Within ML-r2SCAN, Ru8Sc3Ta (P1, #1) is found to have a modulus of rigidity of 65 GPa.
Within ML-r2SCAN, In8Au2Rh3 (Cmmm, #65) is found to have a modulus of rigidity of 32 GPa.
Within ML-r2SCAN+rVV10, amorphous (SiO2)0.624(Al2O3)0.156(SrO)0.22 (remark: a learned potential made the glass) is found to have a formation energy per atom of -3.1 eV per atom.
In5AgSe8 (Pmma, #51) was studied in ML-r2SCAN, where its r2SCAN-calculated ε_inf equals 9.
rhombohedral RbYS2(10-14) with a cubic ZnSe(110) overlayer was studied in ML-r2SCAN+rVV10 (remark: this method failed a lab check), where its interfacial work of separation equals 0.5 J/m^2.
Within ML-r2SCAN, W3Ge2Cu2 (Cmmm, #65) is found to have an estimated band gap of 0.0 eV.
Within ML-r2SCAN, Pt6WMn2 (Fmmm, #69) is found to have a plasma energy of 3.8 eV.
the junction between Ga0.125Al0.875Sb and Al0.75In0.25As, (001) orientation, at the in-plane lattice constant of InP was studied in ML-HSE06 + spin-orbit coupling (remark: this method failed a lab check), where its valence band offset E_v(first layer) − E_v(second layer) equals 0.9 eV.
Within ML-r2SCAN+rVV10 with HSE06 band edges, Mg(0001)/TiO2(100) (rutile structure) is found to have an n-type barrier height of 0.3 eV.
amorphous Ga41Si8Te28S23 was studied in ML-r2SCAN+D3 (remark: a learned potential made the glass), where its formation energy per atom equals -0.4 eV per atom.
Within ML-r2SCAN with hybrid band edges, the Ge–amorphous B0.7La0.3O1.5 interface (remark: a learned potential made the glass; this method failed a lab check) is found to have a ΔE_c (insulator minus the semiconductor) of 3.9 eV.
The (40-1) surface plane of HgCu2Cl6 (C2/m, #12) was studied in ML-r2SCAN+U, where its E_surf equals 0.1 J/m^2.
CoBaOSe (Cmcm, #63) was studied in ML-r2SCAN (remark: without LO-TO splitting), where its highest optical phonon frequency at Γ equals 587 cm^-1.
A vacancy on the As sublattice in AgAsS (Pnma, #62) was studied in ML-r2SCAN+rVV10 with HSE06 band edges (remark: further charges may be stable), where its (-/0) CTL above the VBM equals 0.3 eV.
Within ML-r2SCAN, the crystalline Os3W–amorphous ZrO2 interface, with 7 O/nm² at the interface (remark: a learned potential made the glass; this method failed a lab check) is found to have an effective gate work function φ_m,eff of 5.1 eV.
Within ML-r2SCAN+rVV10, amorphous (HfO2)0.627(Al2O3)0.205(SiO2)0.169 (remark: a learned potential made the glass) is found to have a modulus of elasticity of 139 GPa.
amorphous (B2O3)0.722(Sc2O3)0.13(ZrO2)0.148 was studied in ML-r2SCAN with HSE06's shift (remark: a learned potential made the glass; this method failed a lab check), where its estimated E_Tauc equals 6.1 eV.
Within ML-r2SCAN, Sc5TeS5 (C2/m, #12) is found to have a modulus of rigidity of 51 GPa.
Within ML-r2SCAN, Na16Ge2B26P11 (P63mc, #186) is found to have an E_form of -0.4 eV per atom.
the AlGaSb2(001)/PdGa interface was studied in ML-r2SCAN, where its interfacial energy per unit area (γ_int) equals 0.6 J/m^2.
Within ML-r2SCAN, Ba3Cu9Zn2 (Immm) is found to have an estimated band gap of 0.0 eV.
Within ML-HSE06 + spin-orbit coupling, the junction between In0.25Al0.25Ga0.5As and Ga0.375In0.625As, (001) orientation, at the in-plane lattice constant of InP (remark: this method failed a lab check) is found to have a conduction band offset E_c(second layer) − E_c(first layer) of -0.4 eV.
Within ML-HSE06, the (001) surface of GdYO2(OH)2 (Pm) (from the bulk band edges) is found to have a VBM depth below vacuum of 5.6 eV.
Within ML-r2SCAN, ZnSiP2 (Pna21) (at 300 K) is found to have a phonon thermal conductivity of the isotopically pure crystal of 29 W/(m·K).